Y₂Si₂O₇ (110) covered by Os (0001) by ML-r²SCAN+rVV10 with HSE06 band edges → barrier height Φ_Bn 2.6 eV
CuAu(101) on ZrO2(101) (tetragonal zirconia structure) by ML-r²SCAN+rVV10 with HSE06 band edges → barrier height Φ_Bn 1.8 eV